Task: estimate the ML-r2SCAN with HSE06 band edges result for the tantalum trialuminide–silicon(100) interface, with B segregated at the interface (remark: this method failed a lab check).
Answer: Ec − EF at the interface 0.46 eV

Task: estimate the ML-r2SCAN with HSE06's shift result for a-Y–Si–O–N (32.4 at.% Y, 12.6 at.% Si, 17 at.% O and 37.9 at.% N) (remark: a learned potential made the glass; this method failed a lab check).
Answer: estimated Tauc gap energy ET 3.29 eV

Task: estimate the ML-HSE06 with spin-orbit coupling where it matters, averaged at 300 K, over all directions result for BiGa23In8As32 (P-42m) (carriers: holes).
Answer: direction-averaged hole mass from HSE06 0.44 m_e

Q: What does ML-r2SCAN+rVV10 with HSE06 band edges give for P63/mmc Tb(10-10) on R-3m KLaTe2(10-14) (remark: this method failed a lab check; 4f levels left out)?
A: The Ec − EF at the interface is 0.20 eV.